Machine-learning estimates, not calculations

formula, functional, remark, result
ErMg(111) (Pm-3m) on a KLaTe2(0001) (R-3m) substrate, ML-r2SCAN+rVV10, this method failed a lab check: work of separation, separation work 0.55 J/m2
interface between La(111) and TaN(10−11) (ε-TaN structure), ML-r2SCAN+rVV10, "this method has passed no lab check, and failed one on pairs that react", ideal work of separation (W_sep) 2.97 J/m2
interface between RuAl(110) and Sr-terminated SrVO3(001) (cubic perovskite type), ML-r2SCAN+rVV10, "this method has passed no lab check, and failed one on pairs that react", ideal work of separation (W_sep) 1.05 J/m2
interface between Al(001) and MgF2(101) (rutile type), ML-r2SCAN+rVV10, this method failed a lab check: a work of adhesion's change between two substrates, ideal work of separation (W_sep) 0.34 J/m2